Rough figures, taken from calculations and perturbed at random.

For a system consisting of diffusion of the Pt_Ag-V_Ag complex in fcc Ag (#225), the approximate DFT-r2SCAN energy of vacancy formation is 1.24 eV.
Question: For Mo migration by the interstitial mechanism in AlN (P63mc, wurtzite, charge +2, unpaired electrons: 2), what is the ΔE_m for migration in the (0 0 1) plane in approximate DFT-HSE06? Answer: about 2.24 eV.
In the approximate DFT-r2SCAN description of Zn in place of Ge or Si at the interface of Si0.75Ge0.25 on Si(001) (1.69×10¹⁴ per cm²) (remark: the alloy is an ordered stand-in), the ΔE_seg (Si₀.₇₅Ge₀.₂₅ bulk → interface) is about 0.07 eV.
The approximate DFT-r2SCAN diffusional activation energy for diffusion of the Cr_Cu-V_Cu complex in fcc Cu (#225) is about 2.32 eV.
For the binding energy (energy cost of separating the pair) for neutral defects for the (F_O–Sr_La) defect complex in rhombohedral LaAlO₃ (#167), the approximate DFT-HSE06 value is about 5.5 eV.
In this work, the ΔE for impurity transfer (bulk Si → bulk Si₀.₅Ge₀.₅) for the Si₀.₅Ge₀.₅/Si(110) heterojunction with Li incorporated interstitially at the interface (1.19×10¹⁴ per cm²) (remark: the alloy is an ordered stand-in) at the approximate DFT-r2SCAN level is about -0.09 eV.
The approximate r2SCAN+rVV10 with HSE06 band edges number for the Schottky barrier to the conduction band of Fm-3m GdSb(100) on R-3m NaRhO2(10-14) (remark: this method failed a lab check: a barrier's change between two metals on one substrate; 4f levels left out) is 1.55 eV.
Evaluating the conduction band offset (KNbO₃ relative to BaTiO₃) for BaTiO₃/KNbO₃, pseudomorphic on Ba₀.₅Pb₀.₅Sn₀.₅Ti₀.₅O₃(001) (remark: this method failed a lab check: barrier for electrons) with approximate dielectric-dependent hybrid + spin-orbit coupling gives about -0.4 eV.
Going by approximate r2SCAN+rVV10, the work of interfacial separation for a P6₃/mmc Nb₄AlC₃(0001)/P4₂/mnm IrO₂(101) junction should be about 4.9 J/m^2.
The value we adopt for the approximate DFT-HSE06 metastable (-1/-2) defect level above the top of the valence band of the (La_Zr–La_Zr) defect complex in ordered Hf₀.₅Zr₀.₅O₂ (#7, an ordered alloy) is about 0.72 eV.
Density functional theory with approximate DFT-HSE06 puts the interface segregation energy E_seg with respect to bulk Si for Na as an interstitial at the interface of Ge on Si(001) (1.69×10¹⁴ per cm²) at about -0.23 eV.
Checked the approximate DFT-r2SCAN binding energy (energy cost of separating the pair) for N_O′ + Y_Al× -> (N_O–Y_Al)′ for the (N_O–Y_Al) defect complex in alpha-Al₂O₃ (#167) and got 0.02 eV.
For reference, the approximate PBE0 (-2/-3) defect level above the top of the valence band for C on O's site next to W on Hf's site in monoclinic HfO2 (P21/c) (remark: C_O–W_Hf can rearrange into a lower defect) is 6.44 eV.
The approximate HSE06 + spin-orbit coupling value of the ΔΦ_Bn for Al-doped a-Ti₀.₅₀(Si,Ge)0.50/Si₀.₅Ge₀.₅ contact sample 13 (dopant on Si site 1, plane 1, coordination: 2 Ge + 2 Si) is 0.29 eV.
The approximate r2SCAN with hybrid band edges result for the valence-band offset ΔE_v (hole barrier) of the 4H-SiC/a-Al₀.₈Be₀.₂O₁.₄ interface (remark: a learned potential made the glass) is about 3.08 eV.
Question: For the (Ga_Ge–N_Ge) defect complex in diamond-cubic Ge (#227), what is the minimum energy found with respect to the nearest pair for charge 0 and defect–defect distance 5.68 Å in approximate DFT-r2SCAN? Answer: about 0.63 eV.
Approximate DFT-HSE06 puts the ΔE_m for migration in the (0 0 1) plane for P migration by the interstitial mechanism in BN (P63/mmc, hexagonal, charge -1) at 0.95 eV.
Modelling diffusion of the N_O-V_O complex in hexagonal La₂O₃ (#164, q = +1) with approximate DFT-HSE06, one finds that the ΔE_m for migration in the (0 0 1) plane is about 0.87 eV.
